Surrogate-model predictions

crystal; theory; work of separation [J m⁻²]
P42/mnm MoO2(001) on Pm-3m NbIr3(100); surrogate r2SCAN+rVV10; 2.96
tetragonal Ti₄O₅(101)/hexagonal NiSb(101̄0) interface; surrogate r2SCAN+rVV10; 2.43
hexagonal LaZn₅(0001)/cubic YH₂(111) interface; surrogate r2SCAN+rVV10; 1.73
Pnnm RuSb2(110) on F-43m InSb(110); surrogate r2SCAN+rVV10; 0.73